A fitted model's guesses (not first-principles results).

When trigonal KAg₂SbS₄ [#154] is calculated with ML-r2SCAN meta-GGA, the clamped-ion permittivity ε∞ computed with the r2SCAN functional is 5.90.
We ran ML-r2SCAN+rVV10 with HSE06 band edges on P-6m2 TaN(10-10) on F-43m AlAs(110), fit 2 (remark: this method failed a lab check) and found that its electron injection barrier is 0.88 eV.
When the (110) tetragonal TaMn₃Pd₁₂ surface [#123] is calculated with ML-r2SCAN meta-GGA, the γ_surf is 1.83 J/m^2.
When the (102) tetragonal Sc₂RuBi surface [#123] is calculated with ML-r2SCAN meta-GGA, the γ_surf is 0.88 J/m^2.